ML estimates for real and hypothetical materials (not calculations):

[ML-DFT-HSE06] (010)-oriented Sr₂GeS₄ surface (P2₁/m), from the bulk band edges: VBM depth below vacuum = 6.55 eV
[ML-DFT-r2SCAN] Ti₂₇Sc₂₆CrN₅₄ (P1̄): E_f = -1.99 eV/atom
[ML-r2SCAN on a learned potential's paths] Ba₅Nb₄O₁₅ (P3̄c1), vacancy-mediated Ba self-diffusion, ion charge: 2, path: the easiest: activation energy for migration = 0.92 eV
[ML-DFT-r2SCAN] Pu₂ThTi₂Si₉ (I4̄m2): predicted VBM–CBM gap = 0.00 eV
[ML-r2SCAN+rVV10 with HSE06 band edges] single-layer WSi₂N₄ in contact with Pb(110) (remark: this method failed a lab check): barrier height ΦBn = 0.63 eV
[ML-r2SCAN+rVV10] amorphous Sb46Si40In14 oxide (remark: a learned potential made the glass): elastic modulus = 69 GPa
[ML-r2SCANh] Ga₃PSe₂ (R3m): predicted VBM–CBM gap = 1.90 eV
[an ML model of the study of a defect (r2SCAN, against HSE06's band edges)] Sc₃(Se₂O₅)(SeO₃)₃F (P2₁), O vacancy defect (Vac_O) (remark: further charges may be stable): energy of formation of the defect with the Fermi energy at the gap centre, in the growth limit that favours it = 1.79 eV
[ML-DFT-r2SCAN] MgMnZnGa₃Co₃ (P2/m): B0 = 109 GPa
[ML-r2SCAN+rVV10] amorphous HfGeOxNy (Hf:Ge = 68:32, O:N = 80:20) (remark: a learned potential made the glass): mass density = 8.09 g/cm3
[ML-DFT-r2SCAN] (011)-oriented Li₂Mn₃Ga₂Te₈ surface (F222): energy of sulfur adsorption with the regularized-restored SCAN (r²SCAN) functional = -0.18 eV
[ML-DFT-r2SCAN] Ti₄RuIn₃ (Im3̄m): E_f = -0.25 eV/atom
[ML-r2SCAN+rVV10] P-3m1 Ta2C(10-10) on Fm-3m Cu(100) (remark: this method failed a lab check): work of separation = 4.15 J m-2
[ML-r2SCAN+rVV10] Na(110)/HfC(110) (rock salt type) (remark: this method failed a lab check): work of separation = 1.76 J m-2
[ML-r2SCAN+rVV10] amorphous Si oxynitride with 10% N (remark: a learned potential made the glass): mass density = 2.32 g/cm3
[ML-DFT-HSE06] Ir₃AuB₂ (P6̄2m): predicted VBM–CBM gap = 0.00 eV
[ML-DFT-r2SCAN] Ba₂CaGa₂N₄ (Pnma): E_f = -0.77 eV/atom
[ML-r2SCAN+rVV10] amorphous ZrAlSiOxNy (Zr:Al:Si = 48:41:11, O:N = 67:33) (remark: a learned potential made the glass): mass density = 4.42 g/cm3
[ML-DFT-r2SCAN] stack with a mixed oxide of titanium (75%) and gadolinium (25%) between amorphous SiO₂ and amorphous HfO₂ (remark: a learned potential made the glass; this method failed a lab check; the HfO2 is largely crystalline): change in threshold voltage = -0.142 V
[ML-r2SCAN+rVV10] amorphous Y60Ta30Ti10 oxide (remark: a learned potential made the glass): elastic modulus = 112 GPa
[ML-DFT-HSE06] AgAl₃P₂Te₂ (P4̄m2), Te vacancy defect (Vac_Te) (remark: further charges may be stable): (0/-1) CTL above the VBM = 0.71 eV
[ML-HSE06 + spin-orbit coupling] Al0.75Ga0.25As/AlAs0.5625P0.4375 on GaAs(001) (remark: this method failed a lab check): ΔEv (Al₀.₇₅Ga₀.₂₅As relative to AlAs₀.₅₆₂₅P₀.₄₃₇₅) = 0.30 eV
[an ML model of a learned potential] amorphous Ge5Ga13S82: mass density = 2.39 g/cm3
[ML-DFT-r2SCAN] LaRhPdAl₂ (I4̄): B0 = 103 GPa